Task: estimate the ML-r2SCAN+U shifted to the HSE06 gap result for CuNiBiF6 in P-31c.
Answer: optical absorption edge at 1 μm⁻¹ (direct transitions only) 3.07 eV

Task: estimate the ML-DFT (r2SCAN) result for monoclinic Ba8Bi3SbSe2 in C2.
Answer: average volume per atom 41.6 Å³/atom

Q: What does ML-DFT (r2SCAN) give for hexagonal SSi3Zr5 in P63/mcm?
A: The reflectance (λ = 633 nm) is 49.8 %.

Task: estimate the ML-r2SCAN+rVV10 with HSE06 band edges result for a missing S atom (v(S)) in monoclinic Ag2In2Po3S in C2 (Δμ at the growth limit of lowest defect ΔH_f) (remark: further charges may be stable).
Answer: ΔE_f(q = -1) with the Fermi energy at the VBM 1.76 eV

Q: What does ML-DFT (r2SCAN) give for triclinic Hf3MgO19Ta3Y3 in P-1?
A: The energy separation ΔE to the next valence band is 0.014 eV.

Q: What does ML-DFT (r2SCAN) give for Ti2Nb7Zn8GeRu6 in P2/c (remark: probably metallic, and in good metals electrons carry most of the heat)?
A: The minimum lattice contribution to the thermal conductivity is 1.02 W/m-K.

Q: What does ML-DFT (r2SCAN) give for rhombohedral Al12Pt6Y in R-3m?
A: The formation energy with SOC is -0.91 eV atom⁻¹.

Q: What does ML-DFT (r2SCAN) give for YScAs in P-62m?
A: The max. plasma freq. is 2.70 eV.